# Surrogate-model predictions for known or invented materials

With ML-r²SCAN+rVV10, we obtain for amorphous Si0.48Zn0.37Ca0.15O1.48 (remark: a learned potential made the glass) an energy of formation of -2.63 eV/atom.
Calculations on amorphous B35Y65 with ML-r²SCAN (remark: a learned potential made the glass) yield an energy of formation of -0.10 eV/atom.
Calculations on amorphous Si0.63Na0.23B0.14O1.585 with ML-r²SCAN+rVV10 (remark: a learned potential made the glass) yield an energy of formation of -2.80 eV/atom.
Calculations on amorphous Zr39Sc27Ta25Hf9 oxide with ML-r²SCAN+rVV10 (remark: a learned potential made the glass) yield an energy of formation of -3.53 eV/atom.
Calculations on amorphous Lu0.92Ca0.08OxNy (N/(N+O) = 0.64) with ML-r²SCAN+rVV10 (remark: a learned potential made the glass) yield an energy of formation of -2.24 eV/atom.
Calculations on amorphous Ga51P29Al14Mo6 oxide with ML-r²SCAN+rVV10 (remark: a learned potential made the glass) yield an energy of formation of -2.36 eV/atom.
With ML-r²SCAN+rVV10, we obtain for amorphous Hf47Zr30Al23 oxide (remark: a learned potential made the glass) an energy of formation of -3.60 eV/atom.
With ML-r²SCAN+rVV10, we obtain for amorphous Al0.75Zr0.25OxNy (N/(N+O) = 0.3) (remark: a learned potential made the glass) an energy of formation of -2.71 eV/atom.